{"compound": "CaZn2Te3", "space_group": "Pna2_1", "method": "ML-GW (G0W0 from r2SCAN)", "predicted band gap [eV]": 3.04}
{"compound": "C13H9IP2O6", "space_group": "P-1", "method": "ML-r2SCAN+rVV10", "formation energy [eV/atom]": -0.42}
{"compound": "BiMgVO5", "space_group": "P21/c", "system": "Li on Mg's site, in the growth that favours it most", "method": "ML-r2SCAN with HSE06 band edges", "remark": "further charges may be stable", "formation energy with Fermi level in mid gap [eV]": 0.48}
{"compound": "(0 1 0)-oriented BaZn(CN2)2 surface", "space_group": "Pbca", "system": "from the bulk band edges", "method": "ML-HSE06", "ionization potential [eV]": 5.83}